Estimates, from a fitted model

Columns: ML-estimated energy gap [eV]; ML-estimated formation enthalpy [eV atom⁻¹]; ML-estimated Debye temperature [kelvin]; ML-estimated static dielectric constant
Ge2Bi2Se2S3 0.94, -0.38, 205, 49.0
Mg3Sb1.6Bi0.4 0.42, -0.47, 214, 28.4
H3Bi 2.29, 0.28, 147, 10.0
Zn3GaAg7Ge6S20 2.42, -0.49, 249, 9.0
F-43m Ga0.878In0.122As0.2Sb0.8 0.59, -0.22, 267, 15.8
AlV(ReO4)2 0.64, -2.19, 558, 20.4
SnGeSe3 1.55, -0.38, 179, 16.4
Mn0.9Cd0.1I2 3.87, -0.77, 136, 7.7